Neural-network predictions:

According to ML-r²SCAN, Sr3Ag2In9 [Immm] has an imaginary dielectric function ε2 (interband only) at 1.25 eV of 38.7. According to ML-r²SCAN, Al4CuSr [Cmcm, orthorhombic] has an imaginary dielectric function ε2 (interband only) at 1.25 eV of 38.1. According to ML-r²SCAN, Ga2Rh4MnMg [P4/mmm, tetragonal] has an imaginary dielectric function ε2 (interband only) at 1.25 eV of 25.1. According to ML-r²SCAN+rVV10, SnInY12As4P6 [P1, triclinic] has an imaginary dielectric function ε2 (interband only) at 1.25 eV of 10.1. At the ML-r²SCAN level, TaRh5 [P4/mmm] shows an imaginary dielectric function ε2 (interband only) at 1.25 eV of 56.8. At the ML-r²SCAN level, VNiRuPt [Pmmm] shows an imaginary dielectric function ε2 (interband only) at 1.25 eV of 57.0. At the ML-r²SCAN level, Er5Sc12Sb6As2 [I4/mmm] shows an imaginary dielectric function ε2 (interband only) at 1.25 eV of 16.7. At the ML-r²SCAN level, Rh2YP [Fm-3m, cubic] shows an imaginary dielectric function ε2 (interband only) at 1.25 eV of 19.8.